Machine-learning estimates, not calculations

We ran ML-predicted r2SCAN+rVV10 on hexagonal ScB2(0001) with a monoclinic Pd5B2(100) overlayer and found that its ideal work of separation is 4.1 J/m^2.

We ran ML-predicted r2SCAN+rVV10 on Cmcm ScSi(010) on Pnma BaCl2(001) (remark: this method failed a lab check: work of separation) and found that its ideal work of separation is 0.7 J/m^2.

When bcc Na(110) with a cubic Nb3Sn(100) overlayer is calculated with ML-predicted r2SCAN+rVV10, the ideal work of separation is 1.2 J/m^2.

We ran ML-predicted r2SCAN+rVV10 on bcc K(110) with a cubic PtAl(111) overlayer and found that its ideal work of separation is 1.5 J/m^2.